{"compound": "amorphous Si49N16H21C14 at 2.000 g/cm³", "method": "ML-r2SCAN", "remark": "a learned potential made the glass", "static relative permittivity ε_r": 9.1}